Estimated by a model fitted to DFT

Q: What does ML-HSE06 give for C on N's site next to interstitial Fe in wurtzite GaN?
A: The association energy for C_N(-1) + Fe_i(+2) → C_N–Fe_i(+1) is 1.94 eV.

Task: estimate the ML-predicted HSE06 result for the nearest-neighbour pair of K on the Hf sublattice and the F_i defect in m-HfO2.
Answer: complex binding energy with E_F at the conduction band's bottom 0.29 eV